Li2PdN4O12 features an ML-estimated volume per atom of 11.31 Å³ per atom.
Right, the ML-estimated average volume per atom of hexagonal Ho-Dy compound Ho0.1Dy0.9 (P63/mmc, No. 194) is 31.3 Å³.
As discussed, the ML-estimated atomic volume of NaLa0.94Y0.06Ti2O6 is 11.9 Å³.
Se4SnSrZn is associated with an ML-estimated volume per atom of 27.6 Å^3.